At the ML-r2SCAN+rVV10 level, CsSb7Os7AuO7 (P21/c) shows a mean κ_lat at 300 K with no phonon–isotope scattering (r2SCAN phonon BTE) of 3.10 W/mK.
According to ML-r²SCAN, Pb3Mo2O9 (R-3m) (temp. 300 K) has an isotope-pure lattice thermal conductivity (LTC) of 0.95 W/mK.
At the ML-r²SCAN level, Mg2SnO4 (Pnma) shows a mean κ_lat at 300 K with no phonon–isotope scattering (r2SCAN phonon BTE) of 4.0 W/mK.
At the ML-r2SCAN+rVV10 level, ordered Sb2Se2.5S0.5 (P2_1/c) (temperature: 300) shows a mean κ_lat at 300 K with no phonon–isotope scattering (r2SCAN phonon BTE) of 0.91 W/mK.
According to ML-r2SCAN+rVV10, P2S3 (Pnn2) (temperature: 300) has a mean κ_lat at 300 K with no phonon–isotope scattering (r2SCAN phonon BTE) of 3.9 W/mK.
According to ML-r2SCAN+rVV10, MgS2O6F2 (P-3) (at 300 K) has an isotope-pure lattice thermal conductivity (LTC) of 2.19 W/mK.
At the ML-r²SCAN level, Al4SiO4 (Cmc2_1) shows a mean κ_lat at 300 K with no phonon–isotope scattering (r2SCAN phonon BTE) of 21.5 W/mK.
According to ML-r²SCAN, Cu2MnHfS4 (C2/m) has a mean κ_lat at 300 K with no phonon–isotope scattering (r2SCAN phonon BTE) of 1.72 W/mK.
At the ML-r2SCAN+U level, BaNiP2O7 (P2_1/c) (temp. 300 K) shows an isotope-pure lattice thermal conductivity (LTC) of 1.86 W/mK.
According to ML-r²SCAN, SrRaAg2P2 (P-3m1) (temp. 300 K) has an isotope-pure lattice thermal conductivity (LTC) of 3.05 W/mK.
At the ML-r²SCAN level, Ba4Sr4SiGeAs4P4 (C2) (temp. 300 K) shows an isotope-pure lattice thermal conductivity (LTC) of 1.34 W/mK.
At the ML-r²SCAN level, RbAlTeS (Cc) shows a mean κ_lat at 300 K with no phonon–isotope scattering (r2SCAN phonon BTE) of 0.75 W/mK.